Output of a DFT surrogate for real and hypothetical materials:

bismuth chloride (space group #12)
functional: ML-r2SCAN and r2SCAN+rVV10
optical dielectric constant: 3.83

TlPrTe2 (space group #166)
functional: ML-r2SCAN and r2SCAN+rVV10
optical dielectric constant: 9.1

Bi3As5O12 (space group P1)
functional: ML-HSE06, on the structure from r2SCANh
optical dielectric constant ε∞ calculated with HSE06: 4.23

Y2Se2(Se2) (space group C2/m)
functional: ML-r2SCAN meta-GGA
ion-clamped dielectric constant (r²SCAN): 7.50

Zn3Be2O5 (space group #5)
functional: ML-r2SCAN meta-GGA
ion-clamped dielectric constant (r²SCAN): 3.66

SrNbMoO6 (space group #102)
functional: ML-r2SCAN+U and HSE06
optical dielectric constant: 5.26

Si3(BO3)4 (space group #6)
functional: ML-HSE06 hybrid DFT
optical dielectric constant: 2.23

C12H17KO (space group #4)
functional: ML-r2SCAN and r2SCAN+rVV10
optical dielectric constant: 2.56

SrIn2S2Se2 (space group #66)
functional: ML-HSE06 hybrid DFT
optical dielectric constant: 5.42

zinc gallate (space group #227)
functional: ML-r2SCAN meta-GGA
ion-clamped dielectric constant (r²SCAN): 3.82

YScTeO6 (space group #163)
functional: ML-HSE06 hybrid DFT
optical dielectric constant: 3.58

KZnAs (space group #129)
functional: ML-r2SCAN and r2SCAN+rVV10
optical dielectric constant: 7.79

Sr2IrUO6 (space group #14)
functional: ML-r2SCAN meta-GGA
optical dielectric constant: 6.42

Nb2AlMoRu2O12 (space group #4)
functional: ML-r2SCAN+U and HSE06
optical dielectric constant: 7.20

Ti2ON2 (space group #36)
functional: ML-HSE06 hybrid DFT
optical dielectric constant: 7.07

Mn3SbCl3 (space group Fdd2)
functional: ML-r2SCAN meta-GGA
ion-clamped dielectric constant (r²SCAN): 6.31

Ba3Al2P4 (space group #4)
functional: ML-r2SCAN and r2SCAN+rVV10
optical dielectric constant: 7.68

Ca2LaInTe4 (space group #65)
functional: ML-r2SCAN and r2SCAN+rVV10
optical dielectric constant: 8.2

C11H8N4 (space group P21/m)
functional: ML-HSE06 hybrid DFT
optical dielectric constant: 3.04

CuBe2O2F (space group #1)
functional: ML-HSE06 hybrid DFT
optical dielectric constant: 3.15

Cs12Sr2U3Ru2O25 (space group #33)
functional: ML-HSE06 hybrid DFT
optical dielectric constant: 3.52

CsLaMo2O8 (space group #164)
functional: ML-r2SCAN+U and HSE06
optical dielectric constant: 2.74

Si4AsP3O14 (space group #8)
functional: ML-r2SCAN meta-GGA
ion-clamped dielectric constant (r²SCAN): 2.42

C9H14GdN3O10 (space group P-1)
functional: ML-r2SCAN and r2SCAN+rVV10
optical dielectric constant: 2.68

Y4W4SiO20 (space group #88)
functional: ML-HSE06, on the structure from r2SCAN
optical dielectric constant: 3.79

Ta29AsN50 (space group #8)
functional: ML-r2SCAN meta-GGA
optical dielectric constant: 9.1

KIr2O6 (space group #162)
functional: ML-HSE06 hybrid DFT
optical dielectric constant: 9.8

Mg14MnFeO16 (space group #47)
functional: ML-HSE06 hybrid DFT
optical dielectric constant: 3.19

Na2SiH6 (space group #164)
functional: ML-HSE06 hybrid DFT
optical dielectric constant: 3.24

NaMg3SnTe3P25 (space group #5)
functional: ML-HSE06 hybrid DFT
optical dielectric constant: 8.7

CaTeSe3 (space group #62)
functional: ML-HSE06 hybrid DFT
optical dielectric constant: 9.2

MgZn3Co3Te4Se3 (space group #36)
functional: ML-HSE06 hybrid DFT
optical dielectric constant: 7.00